# Estimates from a network trained on simulations (not calculations)

We ran ML-r²SCAN on a crystalline V3TaN4/a-Al2O3 gate stack, interfacial oxygen 4.5 nm⁻² (remark: a learned potential made the glass; this method failed a lab check) and found that its effective work function (EWF) is 5.43 eV. We ran ML-r²SCAN on crystalline W3Nb on amorphous HfO2 (remark: a learned potential made the glass; this method failed a lab check) and found that its effective work function (EWF) is 3.87 eV. When a MnHf/a-SiO2 gate stack is calculated with ML-r²SCAN (remark: a learned potential made the glass; this method failed a lab check), the effective work function (EWF) is 3.70 eV. When a Mo3Mn/a-ZrO2 gate stack is calculated with ML-r²SCAN (remark: a learned potential made the glass; this method failed a lab check), the effective work function (EWF) is 4.02 eV. When a crystalline Ni3Al/a-Al2O3 gate stack is calculated with ML-r²SCAN (remark: a learned potential made the glass; this method failed a lab check), the effective work function (EWF) is 4.62 eV. When a crystalline TaWC2/a-ZrO2 gate stack, interfacial oxygen 7 nm⁻² is calculated with ML-r²SCAN (remark: a learned potential made the glass; this method failed a lab check), the effective work function (EWF) is 4.15 eV. When RhTi on amorphous HfSiO4 is calculated with ML-r²SCAN (remark: a learned potential made the glass; this method failed a lab check), the effective work function (EWF) is 4.16 eV. When Zr3Pd on amorphous HfO2 with 2 O/nm² between them is calculated with ML-r²SCAN (remark: a learned potential made the glass; this method failed a lab check), the effective work function (EWF) is 3.56 eV. When a crystalline Ta3HfC4/a-Al2O3 gate stack is calculated with ML-r²SCAN (remark: a learned potential made the glass; this method failed a lab check), the effective work function (EWF) is 3.79 eV. When a crystalline W3YN4/a-ZrO2 gate stack, interfacial oxygen 2 nm⁻² is calculated with ML-r²SCAN (remark: a learned potential made the glass; this method failed a lab check), the effective work function (EWF) is 3.77 eV. We ran ML-r²SCAN on a crystalline Ta3YN4/a-SiO2 gate stack (remark: a learned potential made the glass; this method failed a lab check) and found that its effective work function (EWF) is 3.72 eV. We ran ML-r²SCAN on an InAl/a-SiO2 gate stack (remark: a learned potential made the glass; this method failed a lab check) and found that its effective work function (EWF) is 3.97 eV.